Calculated results with some random noise added

Within approximate HSE06 hybrid DFT, Ti on Al's site next to Y on Al's site in alpha-Al2O3 (R-3c) is found to have a (2+/1+) level relative to the valence band maximum of 0.21 eV.
Within approximate HSE06 hybrid DFT, the N-vacancy pair (N_O–V_O) in cubic scandium(III) oxide (Ia-3) (remark: N_O–v_O(+6) may not be converged) is found to have a (6+/4+) level relative to the valence band maximum of 0.78 eV.
The C-Mg pair (C_N–Mg_Al) in aluminum nitride was studied in approximate HSE06 hybrid DFT (remark: C_N–Mg_Al(+5) can rearrange into a lower defect; C_N–Mg_Al(+5) may not be converged; C_N–Mg_Al(+4) can rearrange into a lower defect; C_N–Mg_Al(+4) may not be converged), where its (5+/4+) level relative to the valence band maximum equals -0.21 eV.
Within approximate HSE06 hybrid DFT, the Sc-H pair (Sc_Hf–H_i) in HZO (Pc) (alloy in an ordered configuration) is found to have a (0/2-) level relative to the valence band maximum of 3.92 eV.
Interstitial O next to interstitial O in beta-Ga2O3 (C2/m) was studied in approximate HSE06 hybrid DFT, where its (0/2-) level relative to the valence band maximum equals 2.9 eV.
Within approximate HSE06 hybrid DFT, vanadium (V, which isn't a vacancy) on Si's site next to interstitial F in 4H-SiC (P63mc) is found to have a (1+/0) level relative to the valence band maximum of 1.24 eV.
S on O's site next to interstitial Cu in monoclinic HfO2 (P21/c) was studied in approximate HSE06 hybrid DFT (remark: S_O–Cu_i(+6) may not be converged; a level of S_O–Cu_i may be missing), where its (6+/4+) level relative to the valence band maximum equals 0.47 eV.
Ga on Zr's site next to a vacancy of O in monoclinic ZrO2 (P21/c) was studied in approximate HSE06 hybrid DFT, where its (1+/1-) level relative to the valence band maximum equals 3.74 eV.
C on Si's site next to interstitial C in diamond cubic Si (Fd-3m) was studied in approximate HSE06 hybrid DFT (remark: at or just beyond a band edge in HSE06), where its (1+/0) level relative to the valence band maximum equals -0.49 eV.
The C-Zr pair (C_O–Zr_In) in bixbyite indium sesquioxide was studied in approximate HSE06 hybrid DFT (remark: the host may rearrange around C_O–Zr_In(+5); C_O–Zr_In(+5) may not be converged; C_O–Zr_In(+2) has rearranged away from the named sites), where its (5+/2+) level relative to the valence band maximum equals 1.81 eV.
The Ti-H pair (Ti_Si–H_i) in beta-silicon nitride (P63/m) was studied in approximate HSE06 hybrid DFT, where its (0/1-) level relative to the valence band maximum equals 2.99 eV.
Within approximate HSE06 hybrid DFT, Al on Ga's site next to a vacancy of Ga in wurtzite GaN (P63mc) is found to have a (0/1-) level relative to the valence band maximum of 1.49 eV.
The S-Sn pair (S_Ge–Sn_Ge) in germanium was studied in approximate HSE06 hybrid DFT, where its (2+/1+) level relative to the valence band maximum equals -0.09 eV.